Rough figures, taken from calculations and perturbed at random

Task: estimate the approximate HSE06 result for La on Ca's site next to La on Ca's site in fluorite CaF2.
Answer: transition level above valence band (+2/+1) 7.86 eV

Task: estimate the approximate HSE06 result for Mn occupying one Ga site with a single Al atom replacing Ga as its nearest neighbour in α-GaN.
Answer: ε(+1/0) referenced to the valence band edge 0.97 eV

Q: What does approximate HSE06 give for the Ge_Al-Ge_Al complex in sapphire (Al2O3) (remark: some electrons of Ge_Al–Ge_Al(-4) may be the host's own)?
A: The ε(-2/-4) referenced to the valence band edge is 7.63 eV.

Task: estimate the approximate HSE06 result for a complex of strontium substituting for hafnium and tungsten in place of one hafnium atom in monoclinic HfO2 (P21/c).
Answer: -1/-2 level, VBM-referenced 4.15 eV

Q: What does approximate HSE06 give for the Ta_Zr-O_i pair in monoclinic ZrO2 (remark: Ta_Zr–O_i(-2) is lower with its parts further apart)?
A: The ε(-1/-2) referenced to the valence band edge is 5.08 eV.

Q: What does approximate HSE06 give for a nearest-neighbor pair of Cd on the Ga site and a Cd atom occupying a Ga site in cubic GaP?
A: The E(-1/-2) − E_VBM is 0.21 eV.

Task: estimate the approximate HSE06 result for substitutional Ga on the Hf site paired with the N_O substitutional defect at nearest-neighbour distance in HfZrO4 (Pc) (an ordered alloy) (remark: Ga_Hf–N_O(-4) can rearrange into a lower defect; some electrons of Ga_Hf–N_O(-4) may be the host's own; the host may rearrange around Ga_Hf–N_O(-4)).
Answer: -2/-4 thermodynamic level (from VBM) 5.82 eV

Q: What does approximate HSE06 give for Sn at a site normally held by C in the first coordination shell of Si on the C sublattice in diamond (remark: Si_C–Sn_C(-2) may not be converged)?
A: The ε(0/-2) referenced to the valence band edge is 4.61 eV.

Q: What does approximate HSE06 give for a nearest-neighbor pair of a vacancy on the C site and substitutional O on the C sublattice in 3C-SiC (F-43m)?
A: The +4/+3 charge-state transition energy above the VBM is 0.32 eV.